Within ML-r2SCAN, a neutral vacancy on the Ti sublattice ($\mathrm{V_{Ti}}$) in cubic Mg$_3$TiNi$_2$ in Fd-3m (Ti-rich regime) is found to have a formation energy of 3.0 eV.

Within ML-r2SCAN, a neutral vacancy on the Ge sublattice ($\mathrm{V_{Ge}}$) in triclinic Mg$_2$Ag$_3$Ge$_4$O$_{13}$ in P-1 (Ge-rich regime) is found to have a formation energy of 7.7 eV.

A neutral S vacancy in RaPdS in Cmcm (S-rich) was studied in ML-r2SCAN, where its formation energy equals 3.8 eV.

Within ML-r²SCAN+U, a neutral Sr vacancy in SrMn(CO3)2 in R-3 (Sr-rich) is found to have a formation energy of 8.7 eV.

A neutral Pd vacancy in Hf6PdSb2 in P-62m (Pd-rich) was studied in ML-r2SCAN, where its formation energy equals 2.8 eV.

A neutral vacancy on the O sublattice ($\mathrm{V_{O}}$) in double perovskite Ba$_2$HoNbO$_6$ (O-rich regime) was studied in ML-LDA, where its formation energy equals 6.7 eV.

Within ML-r²SCAN+rVV10, a neutral vacancy on the Te sublattice ($\mathrm{V_{Te}}$) in orthorhombic La$_3$BiTe$_6$ in Pnnm (Te-rich regime) is found to have a formation energy of 1.8 eV.

Within ML-r2SCAN, a neutral vacancy on the Pd sublattice ($\mathrm{V_{Pd}}$) in tetragonal TiPd in P4/nmm (Pd-rich regime) is found to have a formation energy of 2.3 eV.

A neutral vacancy on the N sublattice ($\mathrm{V_{N}}$) in trigonal MgBe$_8$C$_3$N$_2$ in P-3m1 (N-rich regime) was studied in ML-r2SCAN, where its formation energy equals 5.7 eV.

A neutral Bi vacancy in Bi2TeS2 in R-3m (Bi-rich) was studied in ML-r²SCAN+rVV10, where its formation energy equals 3.0 eV.

A neutral vacancy on the Te sublattice ($\mathrm{V_{Te}}$) in orthorhombic Cd$_4$Te$_3$S in Pmn2$_1$ (Te-rich regime) was studied in ML-r²SCAN+rVV10, where its formation energy equals 2.6 eV.

A neutral Bi vacancy in Bi3SbS6 in Cm (Bi-rich) was studied in ML-r²SCAN+rVV10, where its formation energy equals 2.6 eV.

Within ML-r²SCAN+rVV10, a neutral vacancy on the Zn sublattice ($\mathrm{V_{Zn}}$) in triclinic C$_6$H$_8$O$_4$Zn in P-1 (Zn-rich regime) is found to have a formation energy of 5.3 eV.

Within ML-r2SCAN, a neutral U vacancy in Rb2UOS3 in Immm (U-rich) is found to have a formation energy of 9.6 eV.

Within ML-r2SCAN, a neutral vacancy on the Ce sublattice ($\mathrm{V_{Ce}}$) in rhombohedral Ce$_2$Os$_3$Si in R-3m (Ce-rich regime) is found to have a formation energy of 2.7 eV.

Within ML-r²SCAN+rVV10, a neutral vacancy on the S sublattice ($\mathrm{V_{S}}$) in orthorhombic CaMnSiS$_4$ in Cmcm (S-rich regime) is found to have a formation energy of 3.0 eV.